Estimates for ideal, clean interfaces

Crystal, Theory, Interface separation energy [J/m²]
silver (110)/palladium diarsenide (110) stack, ML-predicted r2SCAN+rVV10, 1.84
terbium vanadate (100)/strontium nitride iodide (0001) stack, ML-predicted r2SCAN+rVV10, 0.24
vanadium (110)/tantalum triselenide (001) stack, ML-predicted r2SCAN+rVV10, 3.01
Nb3Si (100)/ErMg (100) stack, ML-predicted r2SCAN+rVV10, 3.17